## NbAl3 on InGaAs2(110)
ML-r2SCAN with HSE06 band edges results
remark: this method failed a lab check
barrier height Φ_Bn: -0.2 eV

## RuGa/ZnO (0001) interface
ML-r2SCAN with HSE06 band edges results
remark: this method failed a lab check
barrier height Φ_Bn: -0.2 eV

## IrSn/AlGaAs2 (001) interface
ML-r2SCAN with HSE06 band edges results
remark: this method failed a lab check
barrier height Φ_Bn: 1.0 eV

## Ti3Ga on InP(001)
ML-r2SCAN with HSE06 band edges results
remark: this method failed a lab check
barrier height Φ_Bn: 0.3 eV

## Sn4As3/Ge (100) interface
ML-r2SCAN with HSE06 band edges results
remark: this method failed a lab check
barrier height Φ_Bn: 0.5 eV

## MoIr3/GaN (0001) interface
ML-r2SCAN with HSE06 band edges results
remark: this method failed a lab check
barrier height Φ_Bn: 1.7 eV

## LaH2 on Ge(001)
ML-r2SCAN with HSE06 band edges results
remark: this method failed a lab check
barrier height Φ_Bn: 0.3 eV

## WIr on ZnS(110)
ML-r2SCAN with HSE06 band edges results
remark: this method failed a lab check
barrier height Φ_Bn: 1.3 eV

## MoIr/4H-SiC (000-1) interface
ML-r2SCAN with HSE06 band edges results
remark: this method failed a lab check
barrier height Φ_Bn: 1.1 eV

## Ag3Sn on β-Ga2O3(100)
ML-r2SCAN with HSE06 band edges results
remark: this method failed a lab check
barrier height Φ_Bn: 0.5 eV

## HfRu/Ga2AsSb (001) interface
ML-r2SCAN with HSE06 band edges results
remark: this method failed a lab check
barrier height Φ_Bn: 0.1 eV

## ZrRuSi on InAlAs2(110)
ML-r2SCAN with HSE06 band edges results
remark: this method failed a lab check
barrier height Φ_Bn: 0.4 eV

## YGa2/Si (110) interface
ML-r2SCAN with HSE06 band edges results
remark: this method failed a lab check
barrier height Φ_Bn: 0.4 eV

## Cu2Sb on CdS(10-10)
ML-r2SCAN with HSE06 band edges results
remark: this method failed a lab check
barrier height Φ_Bn: 0.4 eV

## Nb5Sb4/Cd2SeTe (001) interface
ML-r2SCAN with HSE06 band edges results
remark: this method failed a lab check
barrier height Φ_Bn: 0.1 eV

## CaMg2/diamond (100) interface
ML-r2SCAN with HSE06 band edges results
remark: this method failed a lab check
barrier height Φ_Bn: 4.4 eV